Machine-learning estimates, not calculations

compound  system  functional  result
WSe2  Hf_i(+2), bulk 2H  ML-r2SCAN  migration enthalpy 1.76 eV
In0.5Ga0.5As, with In and Ga in alternate (001) planes (the real alloy is mostly random)  La_In-S_As pair  ML-estimated HSE06  neutral binding energy 0.24 eV